Estimates, from a fitted model

For each compound: ML-estimated refractive index; ML-estimated formation enthalpy [eV/atom]; ML-estimated band gap [eV]
Be3Rb2SO7 | 1.55 -2.50 6.98
Bi4O9Y2 | 2.33 -2.14 2.84
FeBaCs2F6 | 1.51 -3.19 3.67
Pd3Ca2K2F12 | 1.53 -2.72 2.79
BaLi2Cl4 | 1.66 -2.50 8.10
Rb1.25Cs0.75PtF6 | 1.53 -2.35 3.13
Zr3Eu2NCl15 | 1.82 -2.17 2.60
K6S2O8ClF | 1.47 -2.20 6.79